| formula | space group | theory | m* (hole polaron) [m₀] |
|---|---|---|---|
| Ga2S3 | I4_1/amd, #141 | ML-r2SCAN meta-GGA | 2.06 |
| Li3NbS2Te2 | Pmmn, #59 | ML-r2SCAN+rVV10 and r2SCAN | 0.99 |
| VGaI4 | I-4 | ML-r2SCAN+rVV10 and r2SCAN | 2.12 |
| ZrP2O6 | Fdd2 | ML-r2SCAN+rVV10 and r2SCAN | 6.9 |
| N3WY | Cmcm, #63 | ML-r2SCAN meta-GGA | 1.37 |
| PbS4TiTl2 | C2/c, #15 | ML-r2SCAN+rVV10 and r2SCAN | 0.80 |
| Ca3MgO8 | Pa-3, #205 | ML-r2SCAN meta-GGA | 9.7 |
| Co3Se4V | C2/m, #12 | ML-r2SCAN+rVV10 and r2SCAN | 1.35 |